Predictions of a model fitted to DFT for known or invented materials (not first-principles results)

Q: What does ML-HSE06 give for As1 Na1 S2 (P21/c)?
A: The predicted smallest valence-to-conduction band separation at the same k-point is 2.32 eV.